Learned estimates of DFT results for known or invented materials.

We ran ML-r2SCAN on Mg₃V₄Co₆Ru₃ intermetallic (space group P1, No. 1) and found that its −ε1/ε2 at 633 nm is 0.0.
We ran ML-r2SCAN on Ti₆Cr₆W₃O₄ (titanium chromium tungsten oxide) (space group P2₁/m, No. 11) and found that its −ε1/ε2 at 633 nm is 0.0.
When Co₂Am₂RbFrS₆ (space group R3m, No. 160) is calculated with ML-r2SCAN+rVV10, the −ε1/ε2 at 633 nm is 0.0.
When NbAu₃Ge₂ (niobium gold germanide) (space group P4/mmm, No. 123) is calculated with ML-r2SCAN, the −ε1/ε2 at 633 nm is 0.2.
We ran ML-r2SCAN on Hf8Mo (space group I4/mmm) and found that its −ε1/ε2 at 633 nm is 0.2.
We ran ML-r2SCAN on Al₂₁NiAg₃Pd₃ intermetallic (space group I422, No. 97) and found that its −ε1/ε2 at 633 nm is 0.5.
When Sc₂IrSn intermetallic (space group P2₁/m, No. 11) is calculated with ML-r2SCAN, the −ε1/ε2 at 633 nm is 0.0.
We ran ML-r2SCAN on Sc3AgAu2 (space group P4/mmm) and found that its −ε1/ε2 at 633 nm is 0.5.
When BaAl intermetallic (space group P6₃/mmc, No. 194) is calculated with ML-r2SCAN+rVV10, the −ε1/ε2 at 633 nm is 0.2.
When Ca4MgAl7In2Au6 (space group P-4m2) is calculated with ML-r2SCAN, the −ε1/ε2 at 633 nm is 0.6.
We ran ML-r2SCAN on MoPd₆Pt₂ intermetallic (space group C2/m, No. 12) and found that its −ε1/ε2 at 633 nm is 0.5.
When La₂Rh₄PtSb₃ (lanthanum rhodium platinum antimonide) (space group P-4m2, No. 115) is calculated with ML-r2SCAN, the −ε1/ε2 at 633 nm is 0.1.
When Li₄In₄Ag₃Ge₃ (lithium indium silver germanide) (space group P4/m, No. 83) is calculated with ML-r2SCAN, the −ε1/ε2 at 633 nm is 0.5.
We ran ML-r2SCAN on Sc₇Al₇Pd₂Au₈ intermetallic (space group P6₃/mmc, No. 194) and found that its −ε1/ε2 at 633 nm is 0.1.
We ran ML-r2SCAN on Ir₇Ge₂Si (space group P3, No. 143) and found that its −ε1/ε2 at 633 nm is 0.0.
We ran ML-r2SCAN on NbCu₂Cd intermetallic (space group P4/mmm, No. 123) and found that its −ε1/ε2 at 633 nm is 0.2.
When Sr₂Pt₄SnAs₃ (strontium platinum tin arsenide) (space group P-4m2, No. 115) is calculated with ML-r2SCAN, the −ε1/ε2 at 633 nm is 0.3.
We ran ML-r2SCAN on Ca4Au (space group Fdd2) and found that its −ε1/ε2 at 633 nm is 1.8.
We ran ML-r2SCAN on LaMg₄Cu₂ intermetallic (space group Cmmm, No. 65) and found that its −ε1/ε2 at 633 nm is 0.9.
When La₁₆Cu₄Ir₃Pd intermetallic (space group P4₂/mmc, No. 131) is calculated with ML-r2SCAN+rVV10, the −ε1/ε2 at 633 nm is 0.6.
We ran ML-r2SCAN on ZrVIr intermetallic (space group I4/mmm, No. 139) and found that its −ε1/ε2 at 633 nm is 0.1.
When Mg₃IrIn₃ intermetallic (space group P6₃/mmc, No. 194) is calculated with ML-r2SCAN, the −ε1/ε2 at 633 nm is 0.4.
When Mg₃Ga₃Ge (magnesium gallium germanide) (space group P6₃/m, No. 176) is calculated with ML-r2SCAN, the −ε1/ε2 at 633 nm is 1.1.
We ran ML-r2SCAN on Rh₂SnAl₂MnY₂ (space group Fm-3m, No. 225) and found that its −ε1/ε2 at 633 nm is 0.1.
When MnFe₅RhPt intermetallic (space group P4mm, No. 99) is calculated with ML-r2SCAN, the −ε1/ε2 at 633 nm is 0.1.
When CaSb3 (space group Pm-3m) is calculated with ML-r2SCAN+rVV10, the −ε1/ε2 at 633 nm is 1.6.
We ran ML-r2SCAN on Sc₃Zr₂In₉ intermetallic (space group P-3, No. 147) and found that its −ε1/ε2 at 633 nm is 0.0.
When La₂Pt₆Si (lanthanum platinum silicide) (space group C2/m, No. 12) is calculated with ML-r2SCAN, the −ε1/ε2 at 633 nm is 0.1.
We ran ML-r2SCAN on Ni₂RhAu intermetallic (space group P4/mmm, No. 123) and found that its −ε1/ε2 at 633 nm is 0.8.
We ran ML-r2SCAN on Mn₄Pd₅Au intermetallic (space group C2/m, No. 12) and found that its −ε1/ε2 at 633 nm is 0.1.
We ran ML-r2SCAN on Nb₆NiSn intermetallic (space group Pm-3, No. 200) and found that its −ε1/ε2 at 633 nm is 0.3.
We ran ML-r2SCAN on Pd₃₈Os₂Fe₉Ga₃Lu₂ (space group P1, No. 1) and found that its −ε1/ε2 at 633 nm is 0.2.